# Estimates from a network trained on simulations for real and hypothetical materials (not simulated directly)

Compound & Symmetry & System & Method & Remark & Result \\
\hline
SrF$_2$ (111) (Fm$\bar{3}$m)/SrTiO$_3$ (100) (Pm$\bar{3}$m) junction, coincidence cell 2 & - & - & ML-r2SCAN+rVV10 & this method failed a lab check & work of separation 0.83 J/m² \\
ordered Ba$_{0.5}$Ca$_{0.5}$Ta$_6$O$_{16}$ & P$\bar{1}$, triclinic & temperature: 300 & ML-r²SCAN & - & mean lattice thermal conductivity with one isotope of each element at 300 K by the Boltzmann equation in r2SCAN 2.56 W/(m K) \\
Tl$_2$Cu$_4$Co$_2$S$_5$ & I4/mmm, tetragonal & - & ML-r²SCAN & - & estimated band gap 0.00 eV \\
Ge/Ge$_{0.8}$Mg$_{0.2}$O$_{1.8}$ interface & - & - & ML-r2SCAN with hybrid band edges & a learned potential made the glass; this method failed a lab check & electron barrier 1.35 eV \\
single-layer Sb$_2$Te$_3$ supported on TaN (110) & - & - & ML-r2SCAN+rVV10 with HSE06 band edges & this method failed a lab check & electron barrier -0.16 eV \\
TmCrO$_4$F & C2/m, monoclinic & - & ML-HSE06 & 4f levels left out & estimated band gap 3.84 eV \\
amorphous Co72P19Zr9 & - & - & ML-r²SCAN & a learned potential made the glass & density 7.93 g/cm³ \\
ordered Ba$_{1.5}$Ca$_{0.5}$PbO$_3$ & P$\bar{3}$m1, trigonal & - & ML-r²SCAN & - & electronic permittivity by r2SCAN 4.36 \\
Ga$_2$AsSb (001) contacted by Sc & - & - & ML-r²SCAN & - & interface energy -2.91 J/m² \\
triclinic RbCaY₂P₅WO₂₀ & No. 2 & - & ML-r²SCAN & - & estimated band gap 2.83 eV \\
Ti$_3$SnMo$_2$Os$_2$N$_3$ & P6/mmm, hexagonal & - & ML-r2SCAN, quasi-harmonic to first order & - & mean linear thermal expansion at 300 K by r2SCAN 7.4 10⁻⁶/K \\
CaIn$_6$Ga$_6$SnPt & Pmma, orthorhombic & In_Pt + Pt_In antisite pair, charge: 0 & ML-r²SCAN & - & energy to exchange two nearby atoms 1.11 eV \\